Surrogate-model predictions

| Compound | Space group | System | Method | Remark | 0/-1 level, VBM-referenced [eV] |
|---|---|---|---|---|---|
| alpha-SnO | P4/nmm | sulfur atom occupying an oxygen site beside arsenic replacing an oxygen atom | estimated HSE06 | shallow levels aren't counted | 0.3 |